# Learned estimates of DFT results (not calculations)

## Cu$_{4}$Pt$_{3}$Zn$_{2}$ (P$\bar{1}$, triclinic)
ML-r2SCAN results
E$_{f}$: -0.29 eV atom⁻¹

## manaksite (KMnNaO$_{10}$Si$_{4}$)
ML-r2SCAN+U results
E$_{f}$: -2.86 eV atom⁻¹